Approximate values: calculated results with some random noise added.

Next is In migration by the vacancy mechanism in BeO (P63mc, wurtzite, on Be's site, paired with a vacancy of Be, charge -1), where approximate r²SCAN puts the upper bound on the 3D migration barrier at 2.7 eV.
Evaluating the upper limit on E_mig for (0 1 0) in-plane diffusion for interstitial phosphorus diffusion in HfO4Zr (Pc, ordered ferroelectric, singly negative) with approximate r²SCAN gives about 1.7 eV.
Our approximate r²SCAN estimate of the upper bound on the 3D migration barrier for W migration by the interstitial mechanism in La2O3 (P-3m1, hexagonal, charge +2) is 3.35 eV.
Checked the approximate r²SCAN upper bound on the 3D migration barrier for Ag migration by the interstitial mechanism in BeO (P63mc, wurtzite, charge 0, unpaired electrons: 1) and got about 1.69 eV.
Going by approximate r²SCAN, the upper bound on the 3D migration barrier for interstitial sulfur diffusion in Ga2O3 (C2/m, β-phase, doubly positive) should be 2.05 eV.
